Zn$_3$Si (I4/mcm)
functional: ML-DFT (r2SCAN)
elastic stiffness C66: 31 GPa

Au$_3$GeSi$_2$ (I4/mmm)
functional: ML-DFT (r2SCAN)
elastic stiffness C66: 25 GPa

C$_4$H$_5$YO$_2$ (C2/c)
functional: ML-r2SCAN+rVV10
elastic stiffness C66: 15 GPa

Ba$_2$RuGa$_7$ (P4mm)
functional: ML-DFT (r2SCAN)
elastic stiffness C66: 31 GPa

Sr$_2$Cu(PO$_4$)$_2$ (P-1)
functional: ML-DFT (r2SCAN)
elastic stiffness C66: 32 GPa

AgFeTi$_2$O$_6$ (P4$_2$/m)
functional: ML-r2SCAN+U
elastic stiffness C66: 55 GPa

NaMgSb (Pnma)
functional: ML-r2SCAN+rVV10
elastic stiffness C66: 20 GPa

Nd$_{15}$Zr$_6$BrCl$_2$O$_{30}$ (Pmm2)
functional: ML-DFT (r2SCAN)
elastic stiffness C66: 62 GPa

Ca$_3$MgB$_2$Pt$_5$ (P4/mbm)
functional: ML-DFT (r2SCAN)
elastic stiffness C66: 48 GPa

ZnAuF3 (P-1)
functional: ML-DFT (r2SCAN)
elastic stiffness C66: 19 GPa

P2OS2 (P-1)
functional: ML-r2SCAN+rVV10
elastic stiffness C66: 14 GPa

Fe$_3$Cu$_3$Si$_7$Ni$_{13}$ (C2/m)
functional: ML-DFT (r2SCAN)
elastic stiffness C66: 95 GPa

Sr$_2$Pt$_7$ZnGe$_3$ (I-4m2)
functional: ML-DFT (r2SCAN)
elastic stiffness C66: 48 GPa

Ba4AlGe16As3 (Cmmm)
functional: ML-DFT (r2SCAN)
elastic stiffness C66: 33 GPa

BeCoAs (P4/nmm)
functional: ML-DFT (r2SCAN)
elastic stiffness C66: 69 GPa

RbMn$_4$Cl$_9$ (I4$_1$/a)
functional: ML-r2SCAN+U+rVV10
elastic stiffness C66: 13 GPa

Zn2P2S6 (C2/m)
functional: ML-r2SCAN+rVV10
elastic stiffness C66: 42 GPa

InHfF$_7$ (P2$_1$)
functional: ML-DFT (r2SCAN)
elastic stiffness C66: 48 GPa

Sr$_2$Pd$_4$AuGe$_3$ (P-4m2)
functional: ML-DFT (r2SCAN)
elastic stiffness C66: 13 GPa

CuNb$_2$O$_6$ (Cc)
functional: ML-DFT (r2SCAN)
elastic stiffness C66: 59 GPa

Gd$_5$Ir$_2$ (C2/c)
functional: ML-DFT (r2SCAN)
elastic stiffness C66: 25 GPa

Pt2RhSi2 (C2/m)
functional: ML-DFT (r2SCAN)
elastic stiffness C66: 90 GPa

GdNiGe (Pnma)
functional: ML-DFT (r2SCAN)
elastic stiffness C66: 57 GPa

Hf$_3$La$_4$Ge$_2$Si$_2$ (Immm)
functional: ML-DFT (r2SCAN)
elastic stiffness C66: 61 GPa